Machine-learning estimates, not calculations

At the ML-predicted HSE06 level, an interstitial Be atom with interstitial Li as its nearest neighbour in bulk hexagonal BN shows a reaction energy gain for Be_i(0) + Li_i(-1) → Be_i–Li_i(-1) of 1.03 eV.
According to estimated HSE06, Ag on Hf's site next to interstitial K in polar orthorhombic HfO2 has a binding energy for Ag_Hf(-3) + K_i(-1) → Ag_Hf–K_i(-4) of 0.6 eV.
At the surrogate HSE06 level, palladium substituting for silicon beside substitutional bismuth on the silicon sublattice in silicon shows a binding energy with the Fermi level at the valence band's top of -0.19 eV.
At the estimated HSE06 level, the Ga_As-Ta_Ga pair in zinc-blende GaAs (space group F-43m) shows a binding energy of the complex formed via Ga_As(-2) + Ta_Ga(+1) → Ga_As–Ta_Ga(-1) of 1.17 eV.
At the ML-estimated HSE06 level, La at an Al site paired with interstitial Mn in α-Al2O3 shows an energy gain upon La_Al(0) + Mn_i(0) → La_Al–Mn_i(0) of 0.3 eV.
At the estimated HSE06 level, the Si_Mo-O_i pair in molybdenite (MoS2) (space group P63/mmc) shows a binding energy of the complex formed via Si_Mo(-2) + O_i(0) → Si_Mo–O_i(-2) of 0.35 eV.
At the ML-HSE06 level, Cd replacing a Ga atom beside Br in place of one O atom in monoclinic Ga2O3 shows a binding energy at E_F = mid-gap of 0.63 eV.
At the ML-estimated HSE06 level, the La-on-Zr substitution immediately neighbouring the B_Zr substitutional defect in monoclinic ZrO2 shows a E_B (neutral) of 1.89 eV.
According to estimated HSE06, a single Te atom replacing N next to C occupying one N site in β-Si3N4 has a binding energy (positive if they attract) (C_N(0) + Te_N(+1) → C_N–Te_N(+1)) of 0.51 eV.
According to ML-HSE06, substitutional Sc on the Hf site paired with Y substituting for Hf at nearest-neighbour distance in HfZrO4 (space group Pc) (an ordered alloy) has a binding energy (positive if they attract) (Sc_Hf(-1) + Y_Hf(-1) → Sc_Hf–Y_Hf(-2)) of -0.15 eV.
At the ML-predicted HSE06 level, an empty C lattice site next to the Ni interstitial in diamond (C) shows a binding energy for v_C(0) + Ni_i(+1) → v_C–Ni_i(+1) of 4.95 eV.
According to surrogate HSE06, a complex of a single Al atom replacing Y and a single Na atom replacing Y at nearest-neighbour separation in bixbyite Y2O3 has an association energy for Al_Y(0) + Na_Y(-1) → Al_Y–Na_Y(-1) of 0.73 eV.